Calculated results with some random noise added

crystal, space group, case, method, remark, result
gallium(III) arsenide, -, Be–O complex (Be_Ga–O_As), approximate HSE06 hybrid DFT, the host may rearrange around Be_Ga–O_As(-2); the host may rearrange around O_As(-1), "complex binding energy (energy released on pairing) for n-type limit, EF = Ec -0.06 eV"
hexagonal lanthanum(III) oxide, -, Ge–N complex (Ge_La–N_O), approximate HSE06 hybrid DFT, -, E(+3/+2) - E_VBM 2.01 eV
silicon, -, Zn–Ni complex (Zn_Si–Niᵢ), approximate HSE06 hybrid DFT, at or just beyond a band edge in HSE06, E_CBM - E(-1/-2) 0.01 eV
monoclinic hafnium dioxide, -, C–S complex (C_O–S_O), approximate HSE06 hybrid DFT, a level of C_O–S_O may be missing, E(+2/+1) - E_VBM 2.82 eV
germanium, -, B–Sn complex (B_Ge–Sn_Ge), approximate HSE06 hybrid DFT, -, complex binding energy (energy released on pairing) for EF = Ev + Eg/2 0.12 eV
zinc-blende SiGe, F-43m, "As–vacancy complex (As_Si–V_Ge), ordered mixed crystal", approximate HSE06 hybrid DFT, As_Si–v_Ge(+1) can rearrange into a lower defect; As_Si–v_Ge(0) can rearrange into a lower defect; at or just beyond a band edge in HSE06, E(+1/0) - E_VBM 0.63 eV
zircon-type ZrSiO₄, -, "interstitial As (Asᵢ) diffusion, singly negative", approximate HSE06 hybrid DFT, -, migration energy barrier along the [0 0 1] direction 0.66 eV
IGZO, P2/m, "Al–Zn complex (Al_Ga–Zn_Ga), ordered mixed crystal", approximate HSE06 hybrid DFT, -, complex binding energy (energy released on pairing) for neutral pair from neutral constituents 0.46 eV
rock-salt titanium monocarbide, -, migration of the Pt_Ti–V_Ti pair, approximate r2SCAN meta-GGA, "The search reached its limit of time before it had tried every likely hop, so a lower path is likelier than usual; In r2SCAN the search met a form with two or more host atoms on other elements' sites, 3.2 eV under the path's top; The C atoms round a vacancy of Ti can bond to each other in many ways, of which a search meets only some", E_mig for 3D diffusion 5.87 eV
zinc(II) oxide, -, Al–H complex (Al_Zn–Hᵢ), approximate HSE06 hybrid DFT, -, complex binding energy (energy released on pairing) for neutral pair from neutral constituents -0.37 eV
bulk 2H-tungsten disulphide, -, "migration of the N_S–V_S pair, singly positive", approximate r2SCAN meta-GGA, -, migration barrier in the (0 0 1) plane 3.27 eV
rhombohedral lanthanum aluminum oxide, R-3c, vacancy–H complex (V_La–Hᵢ), approximate HSE06 hybrid DFT, the host may rearrange around v_La–H_i(+1), complex binding energy (energy released on pairing) for (V_La–Hᵢ)• from V_La× + Hᵢ• 1.52 eV